Predictions of a model fitted to DFT for possibly hypothetical materials.

Calculations on Cs4Be6Te7Se3 [C2/c] with ML-HSE06 with spin-orbit coupling where it matters, averaged at 300 K, over all directions yield a mean hole mass in HSE06 of 0.8 mₑ.

With ML-DFT (r2SCAN), we obtain for SrCaPb [Pnma] (temperature: 300) a mean lattice thermal conductivity with one isotope of each element at 300 K by the Boltzmann equation in r2SCAN of 1.6 W/(m K).

With ML-DFT (r2SCAN), we obtain for Cd8Se7S [F-43m] a mean linear thermal expansion at 300 K of 4 ppm/K.

With an ML model of the study of adsorption in HSE06 (starting from r2SCAN's structures), we obtain for the (100) surface of LaCu4Sc [Aem2] an adsorption energy of S by HSE06 of -3.1 eV.

With ML-DFT (r2SCAN), we obtain for SrZrB₂RuO₉ [P2₁/c] (remark: without LO-TO splitting) a highest zone-center phonon of 1188 cm-1.

With ML-hybrid DFT (HSE06), we obtain for Co₄YLa₃Sb₈ [P4/nmm] a predicted band gap of 0.0 eV.

With ML-r2SCAN+rVV10, we obtain for amorphous In73Mg27 oxide (remark: a learned potential made the glass) a Young's modulus of 113 GPa.

With ML-DFT (r2SCAN), we obtain for a (102̄) slab of Au₂PdGe₄ [P2/m] a work function of 4.6 eV.

With ML-DFT (r2SCAN), we obtain for cesium lead carbonate fluoride [P6̄m2] a hole mass of 1.1 m_e.

With ML-r2SCAN+rVV10, we obtain for AlHgPS [R3m] a predicted band gap of 1.5 eV.

With ML-r2SCAN+rVV10, we obtain for Cu(001) bonded to TiSi(110) (FeB type) (remark: this method failed a lab check) a work of separation of 2.9 J/m².

Calculations on a (101) slab of Bi₂GaAu₃ [P4̄2m] with ML-RPBE yield an adsorption energy of OH by RPBE of 0.1 eV.

Calculations on amorphous Ge39Ga14Si6S41 with ML-r2SCAN+D3 (remark: a learned potential made the glass) yield a formation energy of -0.2 eV/atom.

Calculations on TiCu₂Al on CdSe(0001) with ML-r2SCAN with HSE06 band edges (remark: this method failed a lab check) yield an electron barrier of -0.4 eV.

With ML-DFT (r2SCAN), we obtain for scandium oxyorthosilicate [P2₁/c] a hole mass of 4 m_e.

Calculations on Sr3Al2O6 [R3] with ML-r2SCAN and HSE06 yield a static dielectric constant of 11.